| compound | space group | system | theory | remark | result |
|---|---|---|---|---|---|
| La3Ga3Ni2B3C4 | R-3m | (0001) surface | ML-r²SCAN | - | workfunction 3.93 eV |
| Rh2YP2 | I4/mmm | - | ML-r²SCAN | - | bulk modulus K 174 GPa |
| Bi3NaO4I2 | P1 | - | ML-r²SCAN | - | enthalpy of formation -1.27 eV atom⁻¹ |
| CoAl(110) on Sr-ended SrZrO3(010) (orthorhombic perovskite structure) | - | - | ML-r2SCAN+rVV10 | this method failed a lab check | work of separation (WoS) 1.03 J/m^2 |
| PbTiO3/Ca0.5Pb0.5HfO3, (001) orientation, at the in-plane lattice constant of YScO3 | - | - | an ML model of a dielectric-dependent hybrid + SOC | this method failed a lab check | VBO (PbTiO3 − Ca0.5Pb0.5HfO3) -0.02 eV |
| amorphous W40Zn40Si20 oxide | - | - | ML-r2SCAN with HSE06's shift | a learned potential made the glass; this method failed a lab check | estimated E_g (Tauc) 4.33 eV |
| V3B4(110) [Immm] with a PrH2(111) [Fm-3m] overlayer | - | - | ML-r2SCAN+rVV10 | this method failed a lab check | work of interfacial separation 2.44 J/m^2 |
| Be2MgBaF8 | C2/m | point defect Vac_F | ML-r2SCAN with HSE06 band edges | further charges may be stable | donor level (0/+1) above E_v 7.43 eV |
| InAs/Al0.4375Ga0.5625As0.125Sb0.875 on InAs(001) | - | - | ML-HSE06 + SOC | this method failed a lab check | VBO (InAs − Al0.4375Ga0.5625As0.125Sb0.875) -0.37 eV |
| amorphous Hf92Si6Al2 oxide | - | - | ML-r2SCAN+rVV10 | a learned potential made the glass | formation energy E_f -3.67 eV atom⁻¹ |
| Sc2Ca2O5 | P-3m1 | - | ML-r²SCAN | - | optical dielectric constant 3.75 |
| LaInO3/La0.5Bi0.5ScO3, (001) orientation, at the in-plane lattice constant of NdScO3 | - | - | an ML model of a dielectric-dependent hybrid + SOC | this method failed a lab check | VBO (LaInO3 − La0.5Bi0.5ScO3) -0.52 eV |
| Sn2NiMg | P2_1/m | - | ML-r²SCAN | - | estimated bandgap energy 0.00 eV |
| N in Ta at 550 K | - | - | ML-r²SCAN | - | intergranular segregation free energy -1.31 eV |
| Mg3CdTeSe3 | Amm2 | Te on Cd's site | ML-r2SCAN+rVV10 with HSE06 band edges | further charges may be stable | donor level (0/+1) above E_v 0.80 eV |
| amorphous Hf0.6Al0.4O1.31N0.33 on GaN | - | - | ML-r2SCAN with hybrid band edges | a learned potential made the glass; this method failed a lab check | conduction band discontinuity (Hf0.6Al0.4O1.31N0.33 relative to GaN) 1.61 eV |
| β-AlIn0.5Ga0.5O3/β-AlY0.25Ga0.75O3, (010) orientation, at the in-plane lattice constant of β-Ga2O3 | - | - | an ML model of a dielectric-dependent hybrid + SOC | this method failed a lab check | VBO (β-AlIn0.5Ga0.5O3 − β-AlY0.25Ga0.75O3) 0.00 eV |
| YPdGe3 | Cmmm | - | ML-r²SCAN | - | enthalpy of formation -0.61 eV atom⁻¹ |
| InP/InAlAs (In fraction 0.75), (001) orientation, at the in-plane lattice constant of AlSb | - | - | ML-HSE06 + SOC | this method failed a lab check | CBO (In0.75Al0.25As − InP) -0.13 eV |
| Sb3W on a-ZrO2 | - | - | ML-r²SCAN | a learned potential made the glass; this method failed a lab check | effective metal work function 4.64 eV |
| magnesium indium sulfide (MgIn2S4) | P1 | - | ML-DD-r2SCANH with spin-orbit coupling | - | estimated bandgap energy 3.46 eV |
| terbium scandate (TbScO3) | R-3 | - | ML-HSE06+D3 | 4f levels left out | estimated bandgap energy 6.27 eV |
| melt-quenched amorphous Fe0.59B0.24Co0.17 | - | - | ML-r²SCAN | a learned potential made the glass | ρ 7.48 g/cc |
| Nb6SiNi | P4_2/m | - | ML-r2SCAN+rVV10 | - | shear modulus G 81 GPa |